Estimated by a model fitted to DFT

crystal; symmetry; system; functional; result
4H-SiC; -; defect pair of a vanadium substitutional on silicon and iron at an interstitial site; ML-predicted HSE06; pairing energy for Fermi energy at mid-gap (positive if bound) 0.99 eV
monoclinic ZrO2; P2_1/c, monoclinic; defect pair of a strontium substitutional on zirconium and an oxygen interstitial; ML-predicted HSE06; pairing energy for Fermi level at the host's own trapped hole's level (positive if bound) 0.2 eV
diamond cubic Si; Fd-3m; N on Si's site next to interstitial Fe; surrogate HSE06; pairing energy for N_Si′ + Fe_i^× ⇌ (N_Si-Fe_i)′ (positive if bound) 1.14 eV
cubic Y2O3; Ia-3, cubic; defect pair of an aluminum substitutional on yttrium and an iodine substitutional on oxygen; ML-HSE06; pairing energy for Al_Y^× + I_O^• ⇌ (Al_Y-I_O)^• (positive if bound) 1.38 eV